## CaMg3(CO3)4 (R-3), (0001) surface
ML-RPBE results
H adsorption energy (RPBE): 1.46 eV

## Pd2Si(11−21) with an Au(001) overlayer
ML-r2SCAN+rVV10 results
remark: this method failed a lab check
work of separation: 2.60 J/m^2

## WO3(001) with a TiN(001) overlayer
ML-r2SCAN+rVV10 results
remark: this method failed a lab check
work of separation: 1.32 J/m^2

## CaIn (Pm-3m), neutral Ca vacancy, Ca-rich
ML-r2SCAN results
defect formation enthalpy ΔH_f: 1.76 eV